ML estimates for real and hypothetical materials (not calculations):

1. Hf2 Mo1 O14 Te1 Ti2 [Pnma], N substitutional on O (N_O): ML-r2SCAN with HSE06 band edges (remark: further charges may be stable) E(−/0) - E_VBM 1.9 eV
2. Zr₀.₅₉La₀.₄₁O₁.₇₉₅ glass: ML-r2SCAN+rVV10 (remark: a learned potential made the glass) formation energy E_f -3.7 eV atom⁻¹
3. In in Ag at 500 K: ML-r²SCAN intergranular segregation free energy -0.1 eV
4. chalcopyrite CuBS₂(101)/hexagonal Si₃N₄(11-20) stack: ML-r2SCAN+rVV10 with HSE06 band edges VBM of CuBS₂ relative to Si₃N₄ 1.4 eV
5. Si₀.₅₃W₀.₃₂Zr₀.₁₅OxNy glass (N/(N+O) = 0.19): ML-r2SCAN+rVV10 (remark: a learned potential made the glass) formation energy E_f -2.4 eV atom⁻¹
6. Sr(001) on quartz-type GeO₂(0001): ML-r2SCAN+rVV10 (remark: this method failed a lab check) separation work 2.2 J/m2
7. interface of GaSb with In₀.₀₆₂₅Ga₀.₉₃₇₅Sb (substrate: GaSb(001)): ML-HSE06 + SOC (remark: this method failed a lab check) CBM of In₀.₀₆₂₅Ga₀.₉₃₇₅Sb relative to GaSb -0.1 eV
8. ditantalum carbide(0001) [P-3m1]: ML-RPBE energy of adsorption of CO (GGA-RPBE) -2.4 eV
9. ordered BaMg₃.₆Hg₂.₄Te₄ [Pnma]: ML-HSE06 estimated E_g 0.6 eV
10. Au2 Ba1 Mg1 O20 Se5 [R3m]: ML-r²SCAN shear modulus G 19 GPa
11. MgBe2Bi3Rh3O12 [Pnma], (121) surface: ML-PBEsol surface energy γ 1.3 J/m2
12. Cr2 Ge1(10-10) [P-62m]: ML-RPBE energy of adsorption of OH (GGA-RPBE) -0.7 eV